Estimates, from a fitted model

Columns: ML-estimated direct gap [eV]; ML-estimated bulk modulus [gigapascals]; ML-estimated Debye temperature [K]
orthorhombic WSeO4 (Cmmm) is 3.0, 49.5, 274
Sn2.7C0.3N4 is 2.3, 154, 442
SrMgC2O6 is 7.5, 83, 492
rhombohedral HgInAsSe (R3m) is 0.40, 54, 181
CuScEuSe3 is 1.3, 55, 238
Cu4H5C5SNO4 is 3.1, 25.3, 268
Hg3In8MgSe16 is 1.4, 35.1, 174
Sr4Sb5 is 0.78, 36.9, 209
IrSi3S3 is 2.1, 108, 414
Ge0.9Si0.1O2 is 5.6, 63, 415
AgErS2O8 is 5.6, 65, 329
orthorhombic MgLi2H4 (Cmmm) is 5.6, 33.5, 744
Mn2Ga2Se5 (P-3m1) is 1.3, 41.8, 209
GaN0.8C0.2 is 3.6, 191, 608
Cs3BO3 is 3.8, 27.5, 156
LiSe is 1.9, 27.5, 262
GePd2Se6 is 1.4, 25.7, 181
Bi5Rb3Se3Cl12 is 2.9, 20.4, 152
Sr7TiSn4O17 is 4.8, 139, 482
CuNaCl3 is 2.6, 17.7, 193
orthorhombic Ag3InS4 (Pmn21) is 1.5, 51, 184
TeN6O18 is 3.9, 13.7, 232
Ga3IrAs3 is 1.0, 92, 299
V2Mn3S8 is 1.0, 52, 312